CaPdAuGe2 (I-4m2) | ML-r²SCAN | interband ε_2 at 2 eV: 9.2
Rb2NaPu3O12 (R-3m) | ML-r²SCAN | n-type DOS effective mass: 4.3 m₀
LiGa2Al8 (C2/m) | ML-r²SCAN | RMS Fermi velocity: 12.5 ×10⁵ m/s
SrBiBTe4 (P21/m) | ML-r²SCAN+rVV10 | energy of the next conduction band above the lowest one: 0.17 eV
Pd4Rh7In (P21/c) | ML-r²SCAN | DOS at E_F: 1.34 per eV per atom
Sr6In7BiS18 (Pc) | ML-r²SCAN+rVV10 | elastic constant C66: 20.1 GPa
Sc5Ni2 (C2/c) | ML-r²SCAN | RMS Fermi velocity: 1.51 ×10⁵ m/s
Mg2C4GaGe (P4/mmm) | ML-r²SCAN | interband ε_2 averaged over 800–2500 nm: 9.8